# Neural-network predictions for materials that may not exist

CsBa2CrClO9 (P2_1)
functional: ML-DFT (r2SCAN)
mean electron mass: 24.8 electron masses

cubic HfRu(111)/orthorhombic Na2PtO2(001) junction
functional: ML-r2SCAN+rVV10
remark: this method failed a lab check
work of separation: 1.86 J/m²

cubic NiSi2(111)/orthorhombic Ge2ON2(110) junction
functional: ML-r2SCAN+rVV10
remark: this method failed a lab check
work of separation: 1.93 J/m²

MgAl2CuOF4 (P63/mmc)
functional: ML-r2SCAN, quasi-harmonic to first order
mean linear thermal expansion at 300 K by r2SCAN: 11.4 10⁻⁶/K

Ru (P6_3/mmc), dilute-limit Zn incorporation
functional: ML-DFT (r2SCAN)
heat of solution from its element: 0.47 eV

monolayer SnS2 on VN(100)
functional: ML-r2SCAN+rVV10 with HSE06 band edges
remark: this method failed a lab check
electron barrier: 0.14 eV

Be6SeS5 (C2/m), Se_S, in the growth limit that most favours this defect
functional: ML-r2SCAN with HSE06 band edges
remark: further charges may be stable
formation energy with Fermi level in mid gap: 0.02 eV

Y3Ru3Zn8 (0 1 0) surface (Immm)
functional: ML-r2SCAN+rVV10
work function: 3.86 eV

CoSnNbO6 (P321), neutral Co vacancy, Co-rich
functional: ML-r2SCAN+U
defect formation energy: 7.10 eV

As0.22Te0.07S0.71 glass
functional: an ML model of a learned potential
density: 2.88 g/cm³

ZrCuMn (P-62m)
functional: ML-DFT (r2SCAN)
bulk modulus: 108 GPa

amorphous Al82La18 oxide
functional: ML-r2SCAN with HSE06's shift
remark: a learned potential made the glass; this method failed a lab check
predicted Tauc gap: 6.24 eV

Mn16Pt32Rh21W3 (P-1)
functional: ML-DFT (r2SCAN)
shear modulus: 102 GPa

Bi (R-3m), dilute-limit Pt incorporation
functional: ML-r2SCAN+rVV10
heat of solution from its element: 0.73 eV

tetragonal LaSF(101) contacted by hexagonal Sm(0001), lattice match 3
functional: ML-r2SCAN+rVV10 with HSE06 band edges
remark: this method failed a lab check; 4f levels left out
electron barrier: -0.29 eV

MgSe (Fm-3m), Tm on Mg's site, in the growth that favours it most
functional: ML-r2SCAN with HSE06 band edges
remark: further charges may be stable
formation energy with Fermi level in mid gap: -0.86 eV

PrZnSb2 (P4/nmm), (101) surface
functional: ML-r2SCAN+rVV10
work function: 4.38 eV

TiAl3/Si(111) interface
functional: ML-DFT (r2SCAN)
interface energy: 1.06 J/m²

Y3ScZn (C2/m)
functional: ML-DFT (r2SCAN)
plasma frequency: 1.67 eV

CaMgCu (C2/m)
functional: ML-DFT (r2SCAN)
bulk modulus: 37.9 GPa

a-Al2O3–crystalline Tc interface
functional: ML-DFT (r2SCAN)
remark: a learned potential made the glass; this method failed a lab check
effective work function: 4.51 eV

W0.14Si0.15N0.51H0.2 glass (density 2.616 g/cm³)
functional: ML-r2SCAN+rVV10
remark: a learned potential made the glass
Young's modulus: 193 GPa

monoclinic TaTe2(20-1)/trigonal Sm2O2S(01-11) junction
functional: ML-r2SCAN+rVV10
remark: this method failed a lab check
work of separation: 0.38 J/m²

Bi2V2S7 (0 1 -1) surface (P-1), from the bulk band edges
functional: ML-hybrid DFT (HSE06)
ionization potential: 6.05 eV

Ca2NdMg3N2Cl19 (P3)
functional: ML-DFT (r2SCAN)
energy of formation: -1.74 eV per atom

amorphous Te64Zr36 oxide
functional: ML-r2SCAN with HSE06's shift
remark: a learned potential made the glass; this method failed a lab check
predicted Tauc gap: 3.77 eV

a-Al2O3–crystalline Zr3Hf interface, interfacial oxygen 4.5 nm⁻²
functional: ML-DFT (r2SCAN)
remark: a learned potential made the glass
unrelaxed work of separation: 2.81 J/m²

amorphous SiO2/HfO2 with an oxide layer of Zr, at 10.9×10¹⁴ cations/cm²
functional: ML-DFT (r2SCAN)
remark: a learned potential made the glass; this method failed a lab check; the HfO2 is largely crystalline
threshold shift: -0.091 V

CsCuMoS4 (1 2 1) surface (I-4)
functional: ML-DFT (r2SCAN)
ionization potential: 5.22 eV

Ti4IrPSe2 (I4/mmm)
functional: ML-r2SCAN+rVV10
predicted band gap: 0.00 eV

CaTi4O8 (C2/m)
functional: ML-hybrid DFT (HSE06)
predicted band gap: 1.15 eV

HgCd4S5 (I-4m2), Li on Cd's site
functional: ML-r2SCAN with HSE06 band edges
remark: further charges may be stable
transition level above valence band (0/-1): 0.13 eV